Estimated by a model fitted to DFT

ML-predicted HSE06 gives interstitial N atoms with charge -1 in ZrO2 [P42/nmc] (tetragonal) a hopping barrier for long-range diffusion of 1.24 eV.